Estimates only: a machine-learned model predicted what each named method would give, and no value below is a calculation or measurement. Some random noise has been added.

Applied to the Se2AlV complex in silicon, ML-predicted HSE06 gives the total neutral-cluster binding energy as about 6.8 eV.
Estimated incremental binding energy (separate cluster and interstitial minus the combined complex, all neutral) for germanium containing one H atom in an interstitial position attached to a single TeV defect (ML-predicted HSE06): about 1.9 eV.
We report the ML-predicted HSE06 binding energy (separated minus paired, all defects neutral) for a defect pair in Si with one Au atom in an interstitial position next to the Pt interstitial as about 1.2 eV.
Next is an interstitial H atom added to a single Be3V defect in silicon (remark: all defects neutral), where ML-predicted HSE06 puts the stepwise interstitial binding energy at 2.7 eV.
The ML-predicted HSE06 prediction for the pair dissociation energy (energy needed to split the neutral pair into isolated neutral defects) of SiGe, ordered as zinc blende (the real alloy is random) containing substitutional Sc on the Si site and O at a site normally held by Si as nearest neighbours is 2.59 eV.
The predicted total cluster binding energy for a vacant site bordered by two Bi and two Mg in substitutional positions in germanium (remark: all defects neutral), using ML-predicted HSE06, is 5.97 eV.
For the O interstitial and Pt occupying one Ge site in adjacent positions in the SiGe, ordered as zinc blende (the real alloy is random) lattice, we find the ML-predicted HSE06 neutral binding energy (referenced to the two isolated neutral defects, positive if pairing is favoured) to be 0.4 eV.
In the case of a complex of a single La atom replacing Si and one Ta atom in place of a host Si atom at nearest-neighbour separation in silicon, the neutral complex binding energy from ML-predicted HSE06 is 3.9 eV.
For a system consisting of a single N interstitial attached to a vacancy whose nearest neighbours include one Mg in Ge, the ML-predicted HSE06 attachment energy (one extra neutral interstitial joining a neutral cluster, positive if bound) is about 2.97 eV.
The ML-predicted HSE06 number for the total vacancy-dopant binding energy of a complex of one vacancy and two Sn and two Te on adjoining lattice sites in germanium (remark: all defects neutral) is about 5.5 eV.
[ML-predicted HSE06] The pairing energy (isolated neutral defects minus neutral pair, positive if bound) for interstitial vanadium immediately neighbouring Hf on the Ge sublattice in SiGe is about 1.07 eV.
In the ML-predicted HSE06 description of the Cu-on-Ge substitution as a nearest neighbour of Sb on the Ge sublattice in SiGe (remark: all defects neutral), the binding energy is about 0.96 eV.
The entry for the complex formed when one S atom in an interstitial position joins the vacancy-centred Sn3V cluster in germanium (remark: all defects neutral) records the ML-predicted HSE06 binding energy of the added interstitial as about 2.3 eV.
The ML-predicted HSE06 data give the defect-defect binding energy for one Ti atom in an interstitial position and a single Te atom replacing Ge in adjacent positions in the Ge (Fd-3m) lattice (remark: all defects neutral) as 1.0 eV.
For vanadium at an interstitial site next to Sn substituting for Si in Si, the pair binding energy (energy of the isolated neutral defects minus that of the neutral pair) at the ML-predicted HSE06 level of theory is 0.19 eV.
Entry for silicon containing the Cl_i defect attached to a monovacancy with four Zn substituted in its first shell: ML-predicted HSE06 trapping energy (energy released when the neutral cluster binds one more neutral interstitial) = 5.4 eV.
